Machine-learning estimates for known or invented materials:

At the ML-r2SCAN+D4 level, the (100) facet of Hf3Te2I4 in C2/m, no. 12 shows a surface energy of 0.10 J/m2.

At the ML-DFT-r2SCAN level, the (-112) facet of LaYScAlO6 in P-1, no. 2 shows a surface energy of 1.40 J/m2.

According to ML-r2SCAN+rVV10, the (001) facet of Rb2Hf6Cu6Ag3Sn6 in P4/mbm, no. 127 has a surface energy of 0.23 J/m2.

According to ML-r2SCAN+rVV10, the (001) facet of Sr2PtInZnAs3 in Cmce, no. 64 has a surface energy of 0.84 J/m2.